Formula	Theory	γ_int [J/m^2]
Pt3Ga/CdZnTe2 (001)	ML-r2SCAN	0.71
V3Si on GaN(000-1)	ML-r2SCAN	0.95
Ca5Si3/CdS (000-1)	ML-r2SCAN	-2.09
Zr2Cu/O-terminated diamond (001)	ML-r2SCAN	-5.80
TaNi2/AlGaSb2 (110)	ML-r2SCAN	0.74
LaSe/GaP (001)	ML-r2SCAN	0.49
TaPd3/ZnSe (001)	ML-r2SCAN	0.98
BeCu/Cd2SeTe (001)	ML-r2SCAN	1.12
Ni/6H-SiC (0001)	ML-r2SCAN	1.02
Ir2Si/InAlP2 (001)	ML-r2SCAN	0.73
V3Rh on ZnS(001)	ML-r2SCAN	1.00
NbB/AlN (10-10)	ML-r2SCAN	2.97
BeCu/InAs (110)	ML-r2SCAN	1.22
ZrRh3/c-BN (001)	ML-r2SCAN	3.67
Hf5Ge3/AlP (001)	ML-r2SCAN	0.61
Sc3Si5/N-terminated diamond (110)	ML-r2SCAN	4.57